# A fitted model's guesses

Calculations on the (101) facet of SnAl3CaN5 [C222_1] with ML-r2SCAN yield an ionisation energy of 4.6 eV.
With ML-r2SCAN, we obtain for the (110) facet of TiBi3F13 [P4/ncc] an ionisation energy of 9.0 eV.
Calculations on the (10-14) facet of DyBO3 [R-3c] with ML-r2SCAN (remark: 4f levels left out) yield an ionisation energy of 6.4 eV.
Calculations on the (100) surface of MgHgAs4 [P-421m] with ML-r2SCAN yield an ionisation energy of 4.9 eV.
With ML-r2SCAN+rVV10, we obtain for the (021) facet of Nb2SrO6 [Pbam] an ionisation energy of 6.3 eV.
With ML-r2SCAN+U, we obtain for the (01-1) facet of popovite (Cu5O10As2) an ionisation energy of 6.9 eV.
Calculations on the (110) surface of K3Cu(CN)4 [C2/c] with ML-r2SCAN yield an ionisation energy of 5.7 eV.
Calculations on the (010) facet of Be2MgTe3 [Imm2] with ML-r2SCAN yield an ionisation energy of 5.7 eV.
Calculations on the (011) facet of WCdTa3NaO12 [Pnma] with ML-r2SCAN yield an ionisation energy of 6.9 eV.
Calculations on the (110) facet of K3CrP2O8 [I-42m] with ML-r2SCAN+U yield an ionisation energy of 4.7 eV.
With ML-r2SCAN+U+rVV10, we obtain for the (110) surface of NiHfO3 [C2/c] an ionisation energy of 6.5 eV.
With ML-r2SCAN+U+rVV10, we obtain for the (0001) facet of MoAl2Ba3O8 [P-3m1] an ionisation energy of 2.6 eV.
Calculations on the (110) facet of AlGaCs2Te4 [C2/c] with ML-r2SCAN+rVV10 yield an ionisation energy of 4.1 eV.
With ML-r2SCAN, we obtain for the (131) facet of Ca2BaO3 [C2/m] an ionisation energy of 3.6 eV.
With ML-r2SCAN, we obtain for the (10-2) facet of Al2BO6 [P2_1/c] an ionisation energy of 7.5 eV.
With ML-r2SCAN+rVV10, we obtain for the (1-11) facet of Na2Se2O7 [P-1] an ionisation energy of 8.0 eV.